At the ML-DFT-r2SCAN level, the (0 1 0) surface of K2MgGeO4 [Pc, no. 7] shows an ionization energy of 4.46 eV.